Estimated by a model fitted to DFT

Formula	Space group	System	Method	Remark	Result
4H-SiC	P63mc	La on Si's site next to interstitial Cu	estimated HSE06 hybrid DFT	shallow levels aren't counted	donor level (+/0) above Ev 0.7 eV
β-gallium oxide	C2/m, No. 12	Fe_i-Mg_Ga pair	ML-HSE06 hybrid DFT	-	complex binding energy (> 0 is attractive) for (Mg_Ga–Fe_i)[0] from Mg_Ga[-] + Fe_i[+] 0.6 eV
hafnium oxide (HfO2)	Pca21, No. 29	K_i-Al_Hf pair	ML-predicted HSE06 hybrid DFT	-	complex binding energy (> 0 is attractive) for Fermi level at the host's own trapped hole's level 0.47 eV
sapphire (alumina)	-	Li_Al-Hf_Al pair	ML-HSE06 hybrid DFT	-	complex binding energy (> 0 is attractive) for (Hf_Al–Li_Al)[+] from Hf_Al[+] + Li_Al[0] 0.62 eV